Output of a DFT surrogate

Crystal, Symmetry, Case, Theory, Remark, Result
orthorhombic zirconium gold nitride Zr3AuN, "Cmcm, orthorhombic", "neutral V_N center, N-rich", ML-r²SCAN, -, formation energy 4.68 eV
CaSe bilayer, -, -, ML-r²SCAN+rVV10, this method failed a lab check, work of separation 0.304 J/m²
triclinic KNaMnSnS4, "P-1, triclinic", at 300 K, ML-r²SCAN+rVV10, -, isotopically pure lattice thermal conductivity 0.86 W/(m K)
monoclinic hafnium tungsten boride Hf44WB90, "C2/m, monoclinic", -, ML-r²SCAN, -, predicted band gap 0.00 eV
cubic titanium tantalum selenide TiTaSe4, "Fm-3m, cubic", -, ML-r²SCAN+rVV10, -, plasma frequency 3.37 eV
P63/mmc Ru(0001) on Cmc21 Mg2PN3(100), -, -, ML-r²SCAN+rVV10 with HSE06 band edges, this method failed a lab check, electron barrier 3.13 eV
LaCoGeSi, P21/m, -, ML-PBEsol, -, predicted band gap 0.00 eV
trigonal rubidium potassium sodium oxide Rb2KNaO2, "P321, trigonal", -, ML-r²SCAN, -, mean electron effective mass 0.40 electron masses
trigonal intermetallic BaMg2Bi2, "P-3m1, trigonal", Sn_Bi center, ML-HSE06, further charges may be stable, transition level above valence band (+1/0) 0.01 eV
Al27.1Hf14.6O35N23.3 glass, -, -, ML-r²SCAN with HSE06's shift, a learned potential made the glass; this method failed a lab check, predicted Tauc gap 4.02 eV
Ag (100)/ML GeSe, -, -, ML-r²SCAN+rVV10, -, unrelaxed work of separation 0.91 J/m²
orthorhombic potassium yttrium copper sulfide KY2CuS4(100) surface, "Cmcm, orthorhombic", from the bulk band edges, ML-r²SCAN, -, ionization potential 4.44 eV